Surrogate-model predictions (not simulated directly):

BaTi2Sb2 (P-3m1) by ML-r2SCAN => absorption cross section per unit volume of a small sphere in water from 700 to 1350 nm 5.53 μm²/μm³